ML-r2SCAN, quasi-harmonic to first order gives Na2PtRh2O6 in No. 12 a r2SCAN-calculated average linear thermal expansivity at T = 300 K of 10.1 ×10⁻⁶ K⁻¹. ML-r²SCAN predicts that SnPbO4 in No. 60 has an average linear thermal expansivity at T = 300 K of 4.7 ×10⁻⁶ K⁻¹. ML-r2SCAN, quasi-harmonic to first order predicts that Ta4Fe3Ru in No. 123 has a r2SCAN-calculated average linear thermal expansivity at T = 300 K of 6.4 ×10⁻⁶ K⁻¹. ML-r²SCAN predicts that NaB6 in No. 65 has an average linear thermal expansivity at T = 300 K of 6.8 ×10⁻⁶ K⁻¹. ML-r2SCAN, quasi-harmonic to first order gives BaZrCrSi6C in No. 1 a r2SCAN-calculated average linear thermal expansivity at T = 300 K of 9.1 ×10⁻⁶ K⁻¹. ML-r2SCAN, quasi-harmonic to first order predicts that Hf2Nb2CSeN2 in No. 115 has a r2SCAN-calculated average linear thermal expansivity at T = 300 K of 6.7 ×10⁻⁶ K⁻¹. ML-r²SCAN gives Ta2N (ditantalum nitride) in No. 164 an average linear thermal expansivity at T = 300 K of 5.4 ×10⁻⁶ K⁻¹. ML-r2SCAN, quasi-harmonic to first order gives BeGaBS4 in R3 a r2SCAN-calculated average linear thermal expansivity at T = 300 K of 6.6 ×10⁻⁶ K⁻¹. ML-r²SCAN gives Ca2H26C18N8O15 in No. 2 an average linear thermal expansivity at T = 300 K of 18.0 ×10⁻⁶ K⁻¹. ML-r2SCAN, quasi-harmonic to first order predicts that Ta2RhGa3 in P63/mmc has a r2SCAN-calculated average linear thermal expansivity at T = 300 K of 8.7 ×10⁻⁶ K⁻¹. ML-r2SCAN+rVV10, quasi-harmonic to first order gives Mg2HgS3 in No. 36 a r2SCAN-calculated average linear thermal expansivity at T = 300 K of 4.2 ×10⁻⁶ K⁻¹. ML-r2SCAN+rVV10 gives Cu2MgGeTe4 in No. 121 an average linear thermal expansivity at T = 300 K of 8.5 ×10⁻⁶ K⁻¹. ML-r²SCAN gives Ba3Y4O9 in R32 an average linear thermal expansivity at T = 300 K of 8.7 ×10⁻⁶ K⁻¹. ML-r2SCAN, quasi-harmonic to first order predicts that Dy2FeCo2 in Immm has a r2SCAN-calculated average linear thermal expansivity at T = 300 K of 11.3 ×10⁻⁶ K⁻¹. ML-r2SCAN, quasi-harmonic to first order predicts that SrZn3O4 in No. 8 has a r2SCAN-calculated average linear thermal expansivity at T = 300 K of 6.1 ×10⁻⁶ K⁻¹. ML-r2SCAN, quasi-harmonic to first order predicts that Cu3Ga4Se8 in No. 81 has a r2SCAN-calculated average linear thermal expansivity at T = 300 K of 9.5 ×10⁻⁶ K⁻¹.